ML estimates for real and hypothetical materials (not first-principles results):

The (100) surface of Sc2TiMoO8 (space group Cmmm, No. 65) (from the bulk band edges) was studied in ML-DFT-HSE06, where its ionization potential equals 8.2 eV.
Within ML-DFT-r2SCAN, the (100) surface of Cu3Bi4Mo3O16 (space group P1, No. 1) is found to have a work function of 4.6 eV.
Pb2BiAuTe2Se3 (space group Pmmn, No. 59) was studied in ML-r²SCAN+rVV10, where its bulk modulus equals 45 GPa.
non-crystalline 73SrO–27ZrO2 (mol%) was studied in ML-r²SCAN+rVV10 (remark: a learned potential made the glass), where its formation energy equals -3.3 eV/atom.
Within ML-DFT-r2SCAN, Ti7CoPt9 (space group P4/mmm, No. 123) is found to have a predicted band gap of 0.0 eV.
Y7W3O20 (space group P2/c, No. 13) was studied in ML-r²SCAN+U, where its formation energy equals -3.3 eV per atom.
Interstitial vanadium diffusion in V3Fe5Zn2 (space group I4/mmm, No. 139) (path: the easiest) was studied in ML-r²SCAN on a learned potential's paths, where its migration barrier equals 0.7 eV.
Within ML-r²SCAN+rVV10, Ni3Sn4(100) grown on LaInO3(100) (remark: this method failed a lab check) is found to have a work of separation of 1.7 J/m².
MgMnCr4Se8 (space group P1) was studied in ML-DFT-HSE06, where its predicted band gap equals 1.0 eV.
Within ML-r²SCAN+rVV10, non-crystalline 46CaO–47.1MgO–7In2O3 (mol%) (remark: a learned potential made the glass) is found to have a density of 3.5 g/cm³.
non-crystalline Si0.95Sr0.05O1.37N0.386 was studied in ML-r²SCAN+rVV10 (remark: a learned potential made the glass), where its Young's modulus equals 96 GPa.
PtCoO2 on Si(001) was studied in ML-DFT-r2SCAN, where its interface energy equals -4.8 J/m².
Ru as a dilute alloying solute in Bi (space group R-3m, No. 166) was studied in ML-r²SCAN+rVV10, where its heat of solution from its element equals 2.4 eV.
the AlGaSb2(110)–PdSi interface was studied in ML-DFT-r2SCAN, where its interface energy equals 0.4 J/m².
Within ML-r²SCAN+rVV10, K2MgHfSe4 (space group P2/m) is found to have a predicted band gap of 1.2 eV.
Aluminum on the zirconium site in BaZrN2 (space group P4/nmm, No. 129) was studied in ML-r²SCAN with HSE06 band edges (remark: further charges may be stable), where its transition level above valence band (0/-1) equals 0.6 eV.
The (110) surface of Ir5Ag2Ta5 (space group Pnnm, No. 58) was studied in ML-DFT-r2SCAN, where its surface energy equals 2.1 J/m².
Within ML-DFT-r2SCAN, the Ag_Mg + Mg_Ag antisite pair in Ag2MgVS4 (space group P-42m, No. 111) (charge: 0) is found to have an energy to exchange two nearby atoms of 0.1 eV.
non-crystalline 70.9In2O3–15.4SiO2–8.5SnO2–5.1MgO (mol%) was studied in ML-r²SCAN+rVV10 (remark: a learned potential made the glass), where its Young's modulus equals 106 GPa.
non-crystalline As19Ga3Te78 was studied in ML-r²SCAN+D3 (remark: a learned potential made the glass), where its predicted gap without tail states equals 0.9 eV.
Within ML-DFT-r2SCAN, Nb3AsP6O24 (space group R3) is found to have a shear modulus of 32 GPa.
Within ML-DFT-r2SCAN, the (001) surface of ordered Mn4Te0.25Se1.75S3 (space group C2/m, No. 12) is found to have a work function of 5.4 eV.
Within ML-r²SCAN+rVV10, Ag(100) grown on WN(10-12), coincidence cell 4 (remark: this method failed a lab check) is found to have a work of separation of 2.8 J/m².
Within ML-DFT-r2SCAN, the (100) surface of CuCeO3 (space group Pnma, No. 62) (from the bulk band edges) is found to have an ionization potential of 5.7 eV.